Estimates for ideal, clean interfaces

cubic Th3P4 (110) with a hexagonal NiAs (10-10) overlayer by ML-estimated r2SCAN+rVV10 (remark: this method failed a lab check: work of separation) → ideal work of separation 1.64 J/m²
LiAlO2 (100) (γ-LiAlO2 type) with a RuAl (110) overlayer by ML-estimated r2SCAN+rVV10 (remark: this method failed a lab check: a work of adhesion's change between two substrates) → ideal work of separation 0.63 J/m²
cubic ErMg (110) with a cubic SrPd2 (100) overlayer by ML-estimated r2SCAN+rVV10 → ideal work of separation 2.67 J/m²
cubic C (110) with a cubic Na (110) overlayer by ML-estimated r2SCAN+rVV10 (remark: this method failed a lab check: work of separation) → ideal work of separation 1.59 J/m²
hexagonal BeO (11-20) with a cubic TmIn3 (110) overlayer by ML-estimated r2SCAN+rVV10 (remark: this method failed a lab check: work of separation) → ideal work of separation 0.77 J/m²
Fm-3m Co2FeSi(100) on R-3m Th3N4(0001) by ML-estimated r2SCAN+rVV10 (remark: this method failed a lab check: work of separation) → ideal work of separation 2.58 J/m²
tetragonal BaTiO3 (100) with a cubic NiAl (110) overlayer by ML-estimated r2SCAN+rVV10 (remark: this method failed a lab check: work of separation) → ideal work of separation 1.81 J/m²
hexagonal Ru (10-11) with a monoclinic TaAs2 (10-1) overlayer by ML-estimated r2SCAN+rVV10 → ideal work of separation 3.35 J/m²